Au₄PdSnLaSrS₈ in P-1 was studied in ML-hybrid DFT (HSE06), where its predicted band gap equals 1.01 eV.

Within ML-hybrid DFT (HSE06), Cs₂H₄TeO₆ in P-1 is found to have a predicted band gap of 4.89 eV.